# Approximate values from a learned model for materials that may not exist (not simulated directly)

Hf₂Ti₆Hg₄BiSb₃ (P3m1, trigonal) | ML-r2SCAN meta-GGA | smallest principal plasma frequency 1.1 eV
Y₃Co₅Sn₂Bi₅S₂₅ (I4/mmm, tetragonal) | ML-r2SCAN+rVV10 | ferromagnetic stabilization energy relative to the lowest competing magnetic order 0 meV per magnetic atom
BaLa₃MgAlO₈ (Amm2, orthorhombic) | ML-r2SCAN meta-GGA | largest shear component of the piezoelectric strain tensor 6 pC/N
Au₂CoRu (P4/mmm, tetragonal) | ML-r2SCAN meta-GGA | average imaginary part of the interband relative permittivity (800–2500 nm) 61
Sc₂Ru₂Fe (C2/c, monoclinic) | ML-r2SCAN meta-GGA | imaginary part of the interband dielectric function at 0.5 eV 63
EuErTe₂ (R3̄m, rhombohedral) | ML-r2SCAN+rVV10 | vibrational Helmholtz free energy at 1000 K -537 meV atom⁻¹
Nb₁₂Ni₃Pt (Cmcm, orthorhombic) | ML-r2SCAN meta-GGA | smallest principal plasma frequency 2.4 eV
NaNdGeS4 (P21) | ML-r2SCAN meta-GGA (remark: 4f levels left out) | r2SCAN band gap without spin-orbit coupling 2.7 eV
(PO)(BrOF₄) (P1, triclinic) | ML-r2SCAN+rVV10 shifted to the HSE06 gap | α at 589 nm (direct transitions only) 0 per μm
Cu₂HgSiSe₃S (Cm, monoclinic), substitutional nitrogen on the selenium site, under the most favorable growth conditions for the defect | ML-r2SCAN with HSE06 band edges (remark: further charges may be stable) | formation energy in the -1 charge state with the Fermi level at the valence band maximum 3.5 eV
Y₂Sc₃Zn₂ (C2/m, monoclinic) | ML-r2SCAN meta-GGA | real permittivity ε′ at 633 nm -2
CuBiCr₄Se₈ (F4̄3m, cubic) | ML-r2SCAN+U and HSE06 | longitudinal d_max 2 pC/N